Estimates, from a fitted model

For each compound: ML-estimated bandgap [eV]; ML-estimated static dielectric constant; ML-estimated volume per atom [Å³ per atom]; ML-estimated melting temperature [K]
Ba3Bi2Se8Sn is 0.87, 41, 30.6, 1251
ZnAl2Se2S1.95N0.05 is 3.53, 8, 22.2, 1505
AgF10Sb3 is 4.17, 12, 15.96, 587
GeKS4Sm is 3.10, 11, 25.7, 1271
Mg2Te4Ti (Fd-3m, #227) is 0.54, 21, 28.3, 1185
F4TlY is 5.79, 14, 16.38, 1093
Cu3EuH6I3O6 is 1.76, 7.5, 15.24, 729
K2Be2Ag4O5 is 2.23, 8, 16.24, 1074
InCu0.13Ag0.87Te2 is 0.96, 11, 32.3, 1001
AsCdS3Tl is 2.19, 20, 24.7, 780
P2S6SbTl is 2.30, 20, 24.4, 782
Eu0.94Al0.06SeO4 is 3.04, 10, 14.33, 1176
Sr2ZnO2Cu1.38Ni0.62Se2 is 1.96, 18, 16.75, 1482
La4N2O3 is 2.16, 33, 17.68, 1946
Ca1.5Ba0.5CdTeO6 is 3.79, 14, 13.30, 1859
NaCoAsO4 is 3.13, 7.8, 13.01, 1304
Ag0.65Bi0.45I1.94F0.06 (R-3m) is 1.61, 16, 36.5, 652
Cr2IrO8Ta is 1.16, 18, 10.42, 1898
SnTi0.3Zr0.7Se3 is 0.83, 44, 25.3, 1184
Ba3AlTe0.15Se3.85Cl is 3.23, 12, 30.4, 1562
NiAl0.9Cr0.1O2 is 2.37, 12, 9.41, 1951
Be3S2Se is 4.02, 7.3, 15.29, 2179
BrCeTe is 1.89, 14, 31.3, 1520
Na2GeS3 is 3.18, 8, 23.6, 928